Task: estimate the ML-r2SCAN with hybrid band edges result for Hf0.6Zr0.4O2 on a Ge substrate (remark: a learned potential made the glass; this method failed a lab check).
Answer: conduction band offset (Hf0.6Zr0.4O2 relative to Ge) 2.43 eV